Estimated by a model fitted to DFT

Compound & Space group & System & Method & Remark & Result \\
\hline
h-BN & P63/mmc & C on B's site next to Ca on B's site & ML-predicted HSE06 & shallow levels aren't counted & ε(0/+) − E_v 1.25 eV \\
zircon-type HfO4Si & I41/amd & interstitial N diffusion, q=+1 & ML-estimated HSE06 & - & migration barrier 2.11 eV \\
2H-WS2 & P63/mmc & Y on W's site next to a vacancy of W & estimated HSE06 & shallow levels aren't counted & ε(2-/-) − E_v 0.77 eV \\
cubic diamond (C) & - & substitutional Ga next to substitutional Mg & estimated HSE06 & shallow levels aren't counted & ε(0/+) − E_v 1.11 eV \\
diamond-cubic Ge & Fd-3m & O on Ge's site next to interstitial N & ML-predicted HSE06 & - & E_bind (energy released on pairing) for O_Ge^• + N_i^× -> (O_Ge–N_i)^• 2 eV \\
wurtzite AlN & P63mc & interstitial Ta diffusion, q=0 & ML-predicted r2SCAN & - & migration barrier 1.87 eV \\
zinc-blende GaSb & F-43m & interstitial Ge diffusion, q=-2 & ML-predicted HSE06 & - & migration barrier 0.98 eV \\
monoclinic HfO2 & - & Br at the O position next to an O interstitial & ML-predicted HSE06 & - & E_bind (energy released on pairing) for neutral pair from neutral constituents 3.28 eV \\
molybdenite (MoS2) & P63/mmc & Mo vacancy defect next to Ni at an interstitial site & ML-estimated HSE06 & - & E_bind (energy released on pairing) for v_Mo′′ + Ni_i^× -> (v_Mo–Ni_i)′′ 1.9 eV \\
hexagonal GaN & - & Cd at the Ga position next to Ta at the Ga position & estimated HSE06 & shallow levels aren't counted & ε(0/+) − E_v 2.94 eV \\
alpha-quartz O2Si & P3221 & Re at the Si position next to Sr at the Si position & ML-HSE06 & - & E_bind (energy released on pairing) for Re_Si^•• + Sr_Si^× -> (Re_Si–Sr_Si)^•• 1.87 eV \\
CaF2 & Fm-3m & Ba at the Ca position next to Te at the F position & surrogate HSE06 & - & E_bind (energy released on pairing) for Ba_Ca^× + Te_F′ -> (Ba_Ca–Te_F)′ 0.49 eV \\
Si2N2O & Cmc21 & P on Si's site next to Sc on Si's site & ML-predicted HSE06 & - & E_bind (energy released on pairing) for neutral pair from neutral constituents 5.63 eV \\
zinc-blende GaAs & F-43m & Ca on Ga's site next to Te on As's site & ML-estimated HSE06 & - & E_bind (energy released on pairing) for Fermi energy at mid-gap 0.43 eV \\
α-Al2O3 & R-3c & Fe on Al's site next to interstitial K & ML-predicted HSE06 & - & E_bind (energy released on pairing) for Fermi energy at the conduction band edge 0.96 eV \\
wurtzite ZnO & P63mc & Mo on Zn's site next to interstitial H & ML-estimated HSE06 & shallow levels aren't counted & ε(3+/4+) − E_v 0.45 eV \\